Estimates, from a fitted model

# ML-estimated polycrystalline shear modulus [GPa]; ML-estimated enthalpy of formation [eV per atom]; ML-estimated compression modulus [GPa]; ML-estimated volume per atom [Å³]; ML-estimated Vickers hardness [GPa]
LaHSeO5: 31, -2.0, 71, 13.11, 3.4
NbZn5N5 (Cm): 72, -0.44, 153, 11.86, 9
LiTmCdS₃: 25, -1.6, 55, 21.6, 2.3
GdBiP₂O₈: 48, -2.7, 97, 12.89, 5.6
Mo₀.₅V₀.₅: 74, -0.12, 218, 14.55, 4.5
CsZnCl3: 6.9, -1.9, 13.7, 30.5, 0.76
Al₂Zn₂Se₃S₂: 24, -1.1, 48.2, 21.7, 2.5
chromium dinitride (P6/mmm, #191): 250, -0.37, 325, 7.92, 27
InCrPd: 37, -0.28, 105, 16.81, 3.0
Zr₆NiB₂: 65, -0.51, 127, 17.60, 11
Ti1.8Ta1.2AlC: 110, -0.66, 174, 14.38, 6.8
GdLi: 14, 0.00, 26.5, 27.4, 0.56
BaNaFe₂Mg₄F₁₅: 38, -3.5, 80, 12.29, 3.5
Gd2GeO5: 49, -3.2, 102, 14.13, 6.4
Mn₂.₄₃Fe₀.₄₇Ca₀.₁₁₆₄Sr₀.₀₀₃₆Al₁.₉₈Si₃O₁₂: 100, -2.9, 178, 9.83, 14
PrMn₄Rh₈: 77, -0.34, 164, 15.15, 5.1
KN: 11, -0.13, 21.1, 21.9, 1.1
CuZrFe₂Si₂ (F4̄3m, #216): 90, -0.53, 164, 13.41, 11
Tl0.06Cd0.94: 18, 0.01, 47.6, 22.2, 0.8
Fe0.6Cr0.4: 90, 0.03, 176, 11.74, 6.2
Tl₃ClO₄: 23, -0.8, 81, 17.02, 1.6
Cu₂AlC (P6₃/mmc, #194): 66, 0.00, 141, 11.45, 5.8
CoNiPt (Fm3̄m, #225): 78, -0.11, 215, 12.56, 1.8
Ti2AlCd: 54, -0.24, 100, 17.50, 2.8